1. XeNO₃H (No. 2): ML-r²SCAN+rVV10 Debye temperature 204 K
2. LaMgGe4IrPt3 (I-42m): ML-r2SCAN mean sound speed 2.49 km/s